Task: estimate the ML-HSE06 + SOC result for the junction between Al0.0625Ga0.9375As0.4375Sb0.5625 and Cd0.625Mg0.375S0.0625Se0.9375, strained to Zn0.25Cd0.75Se (001).
Answer: estimated first layer's gap 0.66 eV

Task: estimate the ML-HSE06 + SOC result for In0.3125Al0.6875As0.8125Sb0.1875/In0.125Al0.875As0.6875Sb0.3125 on InP(001).
Answer: estimated first layer's gap 1.53 eV

Task: estimate the ML-HSE06 + SOC result for the junction between InGaSb (50% In) and InAlSb (25% In), strained to InAs (001).
Answer: estimated first layer's gap 0.315 eV

Q: What does ML-HSE06 + SOC give for the junction between AlGaAs (31.25% Al) and GaP, strained to GaP (001)?
A: The estimated first layer's gap is 1.56 eV.

Task: estimate the ML-HSE06 + SOC result for AlSb/InP on InP(001).
Answer: estimated first layer's gap 1.06 eV

Task: estimate the ML-HSE06 + SOC result for the junction between AlAsP (81.25% P) and GaAs, strained to AlAs0.1875P0.8125 (001).
Answer: estimated first layer's gap 2.13 eV

Q: What does ML-HSE06 + SOC give for the junction between AlGaSb (87.5% Al) and HgCdSe (6.25% Hg), strained to GaSb (001)?
A: The estimated first layer's gap is 1.44 eV.

Task: estimate the ML-HSE06 + SOC result for the junction between GaAsSb (6.25% Sb) and Al0.8125Ga0.1875As0.875P0.125, strained to GaAs (110).
Answer: estimated first layer's gap 1.16 eV

Task: estimate the ML-HSE06 + SOC result for the junction between CdSTe (37.5% Te) and Hg0.5625Zn0.4375S0.6875Se0.3125, strained to ZnTe (001).
Answer: estimated first layer's gap 1.27 eV

Task: estimate the ML-HSE06 + SOC result for the junction between InAsP (75% P) and AlAs, strained to In0.375Al0.625As (001).
Answer: estimated first layer's gap 1.10 eV

Task: estimate the ML-HSE06 + SOC result for the junction between InAlSb (12.5% In) and GaAsP (50% P), strained to GaSb (001).
Answer: estimated first layer's gap 1.35 eV

Q: What does ML-HSE06 + SOC give for In0.1875Al0.125Ga0.6875As/In0.125Ga0.875As on GaP(110)?
A: The estimated first layer's gap is 0.93 eV.

Task: estimate the ML-HSE06 + SOC result for the junction between In0.1875Al0.1875Ga0.625As and Zn0.3125Cd0.625Mg0.0625S, strained to GaSb (001).
Answer: estimated first layer's gap 0.451 eV

Task: estimate the ML-HSE06 + SOC result for Zn0.4375Mg0.5625Te/Zn0.875Mg0.125Te on Hg0.4375Zn0.5625Te(001).
Answer: estimated first layer's gap 2.46 eV

Task: estimate the ML-HSE06 + SOC result for the junction between InAs and InAsP (62.5% P), strained to AlP (110).
Answer: estimated first layer's gap 0.243 eV

Task: estimate the ML-HSE06 + SOC result for the junction between InAsP (43.75% P) and AlSb, strained to InP (001).
Answer: estimated first layer's gap 0.75 eV

Task: estimate the ML-HSE06 + SOC result for the junction between In0.75Al0.25As0.875Sb0.125 and AlAs, strained to GaSb (001).
Answer: estimated first layer's gap 0.513 eV

Q: What does ML-HSE06 + SOC give for the junction between GeSn (12.5% Sn) and AlAs0.4375P0.1875Sb0.375, strained to Si0.125Ge0.875 (001)?
A: The estimated first layer's gap is 0.342 eV.

Task: estimate the ML-HSE06 + SOC result for ZnO/In0.125Ga0.875N on Al0.1875Ga0.8125N(10−10).
Answer: estimated first layer's gap 2.51 eV

Task: estimate the ML-HSE06 + SOC result for the junction between In0.5Ga0.5As0.0625Sb0.9375 and InAlSb (50% In), strained to InSb (001).
Answer: estimated first layer's gap 0.083 eV

Task: estimate the ML-HSE06 + SOC result for the junction between InAsP (81.25% P) and ZnHgS (37.5% Zn), strained to InP (001).
Answer: estimated first layer's gap 1.19 eV

Task: estimate the ML-HSE06 + SOC result for the junction between ZnCdSe (56.25% Zn) and InGaAs (93.75% In), strained to GaSb (110).
Answer: estimated first layer's gap 1.28 eV

Q: What does ML-HSE06 + SOC give for the junction between AlGaAs (62.5% Al) and Al0.3125Ga0.6875As0.4375P0.5625, strained to Al0.875Ga0.125As (001)?
A: The estimated first layer's gap is 1.96 eV.

Task: estimate the ML-HSE06 + SOC result for GaAs0.6875P0.3125/Al0.9375Ga0.0625As on AlAs(110).
Answer: estimated first layer's gap 1.44 eV

Task: estimate the ML-HSE06 + SOC result for the junction between InGaSb (25% In) and In0.0625Ga0.9375As0.3125Sb0.6875, strained to Si0.40625Ge0.59375 (001).
Answer: estimated first layer's gap 0.281 eV

Q: What does ML-HSE06 + SOC give for the junction between GaAsSb (43.75% Sb) and InAlP (56.25% In), strained to In0.3125Al0.6875P (001)?
A: The estimated first layer's gap is 0.86 eV.

Task: estimate the ML-HSE06 + SOC result for the junction between InGaAs (75% In) and InGaP (37.5% In), strained to InP (001).
Answer: estimated first layer's gap 0.449 eV

Q: What does ML-HSE06 + SOC give for the junction between In0.9375Ga0.0625As0.875Sb0.125 and Al0.8125Ga0.1875As0.4375Sb0.5625, strained to GaSb (001)?
A: The estimated first layer's gap is 0.135 eV.

Q: What does ML-HSE06 + SOC give for ZnSe0.9375Te0.0625/Al0.3125Ga0.6875As on GaAs(001)?
A: The estimated first layer's gap is 2.16 eV.

Task: estimate the ML-HSE06 + SOC result for Al0.75Ga0.25As0.4375Sb0.5625/In0.5625Al0.4375P on GaAs0.25Sb0.75(001).
Answer: estimated first layer's gap 1.47 eV

Q: What does ML-HSE06 + SOC give for the junction between GaAsP (12.5% P) and In0.0625Al0.5625Ga0.375As0.75P0.25, strained to AlAs0.4375P0.5625 (110)?
A: The estimated first layer's gap is 1.56 eV.

Task: estimate the ML-HSE06 + SOC result for the junction between Zn0.125Mg0.875S0.3125Se0.6875 and Al0.5Ga0.5As0.25Sb0.75, strained to InP (001).
Answer: estimated first layer's gap 3.39 eV